ErAu/cadmium selenide (0001̄) by ML-DFT (r2SCAN) -> interfacial energy per unit area (γ_int) -1.08 J/m²
Pt₂Ga₃/InAlAs₂(001) by ML-DFT (r2SCAN) -> interfacial energy per unit area (γ_int) 0.77 J/m²
PtGa₂/gallium nitride (0001̄) by ML-DFT (r2SCAN) -> interfacial energy per unit area (γ_int) 1.51 J/m²
diyttrium carbide/cadmium selenide (0001̄) by ML-DFT (r2SCAN) -> interfacial energy per unit area (γ_int) -2.37 J/m²